- Nb10Ge6C (P-31m): ML-r²SCAN lightness in the CIE L*a*b* color space 77.9
- Ce(001) on Mo2C(101) (ζ-Fe2N structure): ML-r²SCAN+rVV10 interfacial separation 1.85 angstrom
- CaZnTi2O6 (calcium zinc titanium oxide) (C2/c), (110)-oriented surface, from the bulk band edges: ML-HSE electron affinity 2.78 eV
- NiRuFeSn (F-43m): ML-r²SCAN absorption cross section per unit volume of a small sphere in water from 400 to 700 nm 12.9 μm²/μm³